Nd2Gd3Al5Se3S2O30 (P3m1) | ML-r2SCAN+U | hole effective mass: 7.3 mₑ
GaAsP (P content 6.25%)/InAlAs (In content 81.25%) heterojunction on Si(001) | ML-HSE06 with spin–orbit coupling (remark: this method failed a lab check) | conduction band offset (In0.8125Al0.1875As relative to GaAs0.9375P0.0625): -0.40 eV
amorphous La2O3–Al2O3–SiO2 (50 mol% La2O3, 19.5 mol% Al2O3, 30.5 mol% SiO2) | ML-r2SCAN (remark: a learned potential made the glass) | predicted band gap including tail states: 4.24 eV
Ta2Pt5Pd (I4/mmm) | ML-r2SCAN | incompressibility: 272 GPa
TlInTe2 (I4/mcm) | ML-r2SCAN+rVV10 (remark: without LO-TO splitting) | highest phonon wavenumber at q = 0 (without LO–TO splitting): 186 cm⁻¹
largely disordered ScV/a-Al2O3, with 2 O/nm² at the interface | ML-r2SCAN (remark: a learned potential made the glass; this method failed a lab check) | effective work function: 3.28 eV
Na4RuGe (101) surface (P4/nmm) | ML-RPBE | RPBE ΔE_ads(*N): 0.31 eV
ordered Cd0.75Zn0.25Se (P-43m), Dy_Cd center | ML-HSE06 (remark: further charges may be stable; 4f levels left out) | (+1/0) thermodynamic transition level above the valence band edge: 1.70 eV